Estimates for ideal, clean interfaces

| formula | theory | remark | work of separation [J/m²] |
|---|---|---|---|
| MoB2 (01−12) with a Ti (0001) overlayer | surrogate r2SCAN+rVV10 | this method has passed no lab check, and failed one on pairs that react | 5.95 |
| film of Co2Al9 (001) on CaBr2 (010) | surrogate r2SCAN+rVV10 | this method failed a lab check: work of separation | 0.41 |
| film of LaS (100) on SrNbO3 (101) | surrogate r2SCAN+rVV10 | - | 2.23 |
| film of K3AuO (110) on Cu2ZnGeS4 (001) | surrogate r2SCAN+rVV10 | - | 0.83 |